Surrogate-model predictions for real and hypothetical materials

Task: estimate the ML-r2SCAN+rVV10 with HSE06 band edges result for the ZrH$_{2}$(101)/CaGeN$_{2}$(110) interface (remark: this method failed a lab check).
Answer: E$_{c}$ − E$_{F}$ at the interface 2.0 eV

Q: What does an ML model of a learned potential give for amorphous Ge$_{0.66}$La$_{0.34}$O$_{1.38}$N$_{0.3}$?
A: The ρ is 4.9 g/cm³.

Task: estimate the ML-r2SCAN+rVV10 result for amorphous TeO$_{2}$-SiO$_{2}$-ZrO$_{2}$-ZnO (26 mol% SiO$_{2}$, 17 mol% ZrO$_{2}$ and 3 mol% ZnO, balance TeO$_{2}$) (remark: a learned potential made the glass).
Answer: energy of formation from the elements -2.0 eV per atom

Task: estimate the ML model of a learned potential result for amorphous Se$_{76}$Si$_{13}$Sb$_{11}$.
Answer: ρ 4.1 g/cm³

Task: estimate the ML-r²SCAN result for W$_{6}$Nd$_{3}$NO$_{19}$ [P$\bar{4}$2m, No. 111].
Answer: shear modulus 66 GPa

Q: What does ML-HSE give for a H-on-N antisite (HN) in C$_{14}$H$_{17}$N$_{5}$O [P$\bar{1}$, No. 2] (remark: further charges may be stable)?
A: The (+1/0) CTL above the VBM is 0.4 eV.

Task: estimate the ML-r2SCAN+rVV10 result for C$_{4}$H$_{5}$NO$_{2}$S$_{2}$ [P2$_{1}$2$_{1}$2$_{1}$, No. 19].
Answer: predicted E$_{g}$ 3.2 eV

Q: What does ML-r2SCAN+rVV10 give for amorphous WO$_{3}$-ZnO-B$_{2}$O$_{3}$ (37.7 mol% ZnO and 14.3 mol% B$_{2}$O$_{3}$, balance WO$_{3}$) (remark: a learned potential made the glass)?
A: The energy of formation from the elements is -2.2 eV per atom.

Q: What does ML-r²SCAN give for an isolated Sb solute atom in Zr [P6$_{3}$/mmc, No. 194]?
A: The heat of solution with respect to the pure elemental solute is -1.5 eV.

Task: estimate the ML-r²SCAN result for Ag$_{2}$In$_{5}$Zr$_{2}$PS$_{11}$ (121) [Imma, No. 74].
Answer: ionization potential (IP) 5.6 eV

Q: What does ML-r²SCAN give for Pt$_{4}$Li$_{3}$H$_{12}$ [Im$\bar{3}$m, No. 229]?
A: The intraband plasma frequency is 5.3 eV.

Q: What does ML-r²SCAN give for Y5Ag2Ga2 [Cmce]?
A: The intraband plasma frequency is 2.0 eV.